Read every value below as a machine-learned estimate of what the stated method would give, not as a calculation or measurement. Some random noise has been added.

The ML-estimated r2SCAN number for the interfacial segregation energy (energy at the preferred interface site, taking the semiconductor interior as zero) of P at a site normally held by Ge where PtSi meets Ge(111) (remark: an idealized interface) is -1.1 eV.
Result for the Sc5Si3 (Mn5Si3 type)/Si(111) heterointerface hosting an extra N atom between lattice sites (remark: an idealized interface), ML-estimated r2SCAN level, dopant segregation energy: -1.9 eV.
The short answer is that the ML-estimated r2SCAN dopant segregation energy (positive if the dopant prefers the semiconductor interior to every interface site) for Pd at an interstitial site at the YSb/Ge(001) interface (remark: an idealized interface) is -2.00 eV.
If ML-estimated r2SCAN is used for a substitutional Sb atom at an interface site in the Ni3Ge/Si(110) stack (remark: an idealized interface), the resulting segregation energy (energy change on moving the dopant from inside the semiconductor to its most stable interface site) is -0.50 eV.
As for PtGe on Si(111) with one B atom in an interstitial position at the interface (remark: an idealized interface), the bulk-to-interface transfer energy (dopant energy at the best interface site minus that in the semiconductor) with ML-estimated r2SCAN comes out at -2.1 eV.
If ML-estimated r2SCAN is used for a single Co interstitial at the plane of contact between VGe2 and Ge(110) (remark: an idealized interface), the resulting interfacial dopant segregation energy is -1.94 eV.
Method: ML-estimated r2SCAN; property: bulk-to-interface transfer energy (dopant energy at the best interface site minus that in the semiconductor); structure: one B atom in place of a host Ge atom placed at the ScPd-on-Ge(001) interface (remark: an idealized interface); value: -0.4 eV.
The predicted interface segregation energy for the RuO2/Ge(001) heterointerface hosting Mg on the Ge sublattice (remark: an idealized interface), using ML-estimated r2SCAN, is -4.10 eV.
Entry for an extra vanadium atom between lattice sites sitting between the Os film and the SiGe(001) surface (remark: an idealized interface): ML-estimated r2SCAN interfacial segregation energy (energy at the preferred interface site, taking the semiconductor interior as zero) = -2.36 eV.
The ML-estimated r2SCAN prediction for the segregation energy (dopant energy at the best interface site minus that inside the semiconductor) of N at a site normally held by Si at the boundary between Si(001) and a film of ErAs (remark: an idealized interface) is -2.3 eV.
We consider interstitial H in the interfacial region of Mo3Si (A15)/Ge(111) (remark: an idealized interface), for which the ML-estimated r2SCAN interface segregation energy is -1.0 eV.
The ML-estimated r2SCAN functional places the interfacial dopant segregation energy for Si on a host lattice site in the interfacial region of Zr3Si2/Ge(111) (remark: an idealized interface) at about -0.4 eV.
In the ML-estimated r2SCAN description of one In atom in place of a host Si atom placed at the HfGe (FeB type)-on-SiGe(001) interface (remark: an idealized interface), the interface segregation energy is about -0.26 eV.
Within ML-estimated r2SCAN, the segregation energy (minimum dopant energy over interface sites minus its energy within the semiconductor) for one Fe atom in an interstitial position placed at the Zr2Cu-on-Si(001) interface (remark: an idealized interface) comes to -2.7 eV.
Estimated segregation energy (dopant energy at the best interface site minus that inside the semiconductor) for an interface between amorphous Sn0.6Zn0.4O1.6 and Si(001) containing an interstitial Cu atom (remark: an idealized interface; a learned potential made the glass) (ML-estimated r2SCAN): about -1.15 eV.
As for an extra Mo atom between lattice sites where Hf3Ge2 meets Si(001) (remark: an idealized interface), the segregation energy (minimum dopant energy over interface sites minus its energy within the semiconductor) with ML-estimated r2SCAN comes out at -2.8 eV.
Question: For a substitutional Be atom at the interface between HfN (rock salt) and Si(111) (remark: an idealized interface), what is the interface segregation energy (referenced to the dopant inside the semiconductor, negative if the best interface site attracts it) in ML-estimated r2SCAN? Answer: -1.5 eV.
The predicted dopant segregation energy for the TiAl/SiGe(110) heterointerface hosting an interstitial Zr atom (remark: an idealized interface), using ML-estimated r2SCAN, is -3.38 eV.
